Formula  Space group  Functional  Remark  Result
In0.625Al0.375As0.6875Sb0.3125–In0.8125Al0.1875As0.9375Sb0.0625 heterointerface (substrate: GaSb(001))  -  ML-HSE06+SOC  this method failed a lab check  ΔEc (In0.8125Al0.1875As0.9375Sb0.0625 relative to In0.625Al0.375As0.6875Sb0.3125) -0.35 eV
WSSe monolayer (Se side down)/Tl(0001) interface  -  ML-r2SCAN+rVV10  -  energy per unit area to separate the interface into unrelaxed slabs 0.41 J m-2
rhombohedral MgAlB4  R-3m  ML-r2SCAN, quasi-harmonic to first order  -  mean linear thermal expansion coefficient at 300 K from r2SCAN 8.8 ×10⁻⁶ K⁻¹
monoclinic MgSn24S53  Cm  ML-r2SCAN+rVV10  -  predicted E_gap 1.07 eV